Estimates, from a fitted model

For each compound: ML-estimated thermal conductivity k [W/(cm K)]; ML-estimated mean atomic volume [Å³/atom]
Ag3Al3NiS7 is 0.0076 20.0
ErTeClO4 is 0.0313 16.92
FeCsSe2 is 0.0190 31.6
Li0.034Cu0.646Ag0.3InTe2 is 0.0149 30.6
SI4 is 0.0085 39.7
Bi3O14Se2Y5Zr2 is 0.0142 15.59
Be2SrSb2 is 0.067 23.3
Mg2Sn0.84Si0.16 is 0.0388 25.1
Cu7.94Na0.06SnS6 is 0.0090 16.87
MnLaTeO is 0.0306 22.0
Bi2Zn2Yb is 0.0192 27.3
KB3Se5 is 0.0269 23.5
PtAgGa6N3O18 is 0.0218 12.62
BiCdLi is 0.0251 25.6
Mn0.08SbCr0.92 is 0.080 19.87
Zn3Tb2P4S16 is 0.0126 22.5